Task: estimate the ML-r²SCAN+rVV10 result for a CdB2O(OH)6·2H2O(100) slab (P-1) (from the bulk band edges).
Answer: ionization energy 6.91 eV

Q: What does ML-HSE06 give for the (010) surface of Cs3Na3LaGd2Nb3O15 (P-1) (from the bulk band edges)?
A: The ionization energy is 4.22 eV.

Task: estimate the ML-r2SCAN result for a Ga2TiO5(110) slab (Cmc21) (from the bulk band edges).
Answer: ionization energy 7.27 eV

Q: What does ML-HSE06 give for an ordered Sr1.5Ca0.5Sn(110) slab (Ibam) (from the bulk band edges)?
A: The ionization energy is 2.64 eV.

Q: What does ML-HSE06 give for a Rb4Cd2Co3O9(12-32) slab (R3m) (from the bulk band edges)?
A: The ionization energy is 4.88 eV.

Task: estimate the ML-r2SCAN result for a SrSb8O14(041) slab (Pbam) (from the bulk band edges).
Answer: ionization energy 5.72 eV

Task: estimate the ML-HSE06 result for an Y4C3(110) slab (I-43d) (from the bulk band edges).
Answer: ionization energy 3.31 eV

Task: estimate the ML-HSE06 result for a BaGe(AsO4)2(100) slab (C2/m) (from the bulk band edges).
Answer: ionization energy 10.17 eV

Q: What does ML-HSE06 give for an Y6TcI10(112) slab (P-1) (from the bulk band edges)?
A: The ionization energy is 4.22 eV.

Task: estimate the ML-HSE06 result for the (111) surface of GeSi2 (P42/ncm) (from the bulk band edges).
Answer: ionization energy 5.15 eV

Q: What does ML-r²SCAN+rVV10 give for a Co3F8(10-2) slab (P21/c) (from the bulk band edges)?
A: The ionization energy is 8.80 eV.

Task: estimate the ML-r²SCAN+rVV10 result for a C4H7F8NaO3(001) slab (P-1) (from the bulk band edges).
Answer: ionization energy 7.63 eV

Q: What does ML-HSE06 give for a MgGa2O4(100) slab (Fd-3m) (from the bulk band edges)?
A: The ionization energy is 7.64 eV.

Task: estimate the ML-HSE06 result for an YPdTeO6(0001) slab (P-31c) (from the bulk band edges).
Answer: ionization energy 7.17 eV

Task: estimate the ML-HSE06 result for the (10-10) surface of BeSe (P63/mmc) (from the bulk band edges).
Answer: ionization energy 6.18 eV

Q: What does ML-r²SCAN+rVV10 give for a Cs2Au2CaS4(011) slab (Fddd) (from the bulk band edges)?
A: The ionization energy is 4.27 eV.